Estimated by a model fitted to DFT

With ML-DFT-r2SCAN, we obtain for diffusion of interstitial vanadium in monoclinic ZrO2 (P21/c) (q=0) a migration barrier of 2.43 eV. Calculations on diffusion of interstitial Se in zinc-blende BAs (F-43m) (q=+1) with ML-predicted DFT-r2SCAN yield a migration barrier of 1.61 eV. With ML-predicted DFT-r2SCAN, we obtain for Be migration by the vacancy mechanism in Au (Fm-3m) (fcc, on Au's site, paired with a vacancy of Au) a migration barrier of 0.35 eV. Calculations on diffusion of interstitial Re in 4H-SiC (P63mc) (q=+1) with ML-estimated DFT-r2SCAN yield a migration barrier of 3.02 eV.